Estimated by a model fitted to DFT

the Cmcm TaB(111)/Fd-3m C(111) interface was studied in ML-predicted r²SCAN+rVV10 (remark: this method failed a lab check: work of separation), where its work of separation (WoS) equals 5.7 J m-2. Within ML-predicted r²SCAN+rVV10, the Fm-3m Au(111)/P42/mnm GeO2(101) interface (remark: this method failed a lab check: work of separation) is found to have a work of separation (WoS) of 0.7 J m-2. Within ML-predicted r²SCAN+rVV10, the P63/m Si3N4(10-10)/Fdd2 Au2O3(110) interface is found to have a work of separation (WoS) of 2.8 J m-2. Within ML-predicted r²SCAN+rVV10, the Im-3m Nb(110)/Fm-3m YP(100) interface is found to have a work of separation (WoS) of 2.4 J m-2. Within ML-predicted r²SCAN+rVV10, Pbcn Rh2S3(001) on Fm-3m Rb2O(110) is found to have a work of separation (WoS) of 1.4 J m-2. Within ML-predicted r²SCAN+rVV10, the P-3m1 PtSe2(0001)/C2/m TaAs2(20-1) interface is found to have a work of separation (WoS) of 0.6 J m-2. Fm-3m Pb(111) on P42/mnm IrO2(110) was studied in ML-predicted r²SCAN+rVV10, where its work of separation (WoS) equals 1.9 J m-2. Within ML-predicted r²SCAN+rVV10, Fm-3m LiF(100) on P-3m1 CaMg2As2(10-11) is found to have a work of separation (WoS) of 0.4 J m-2.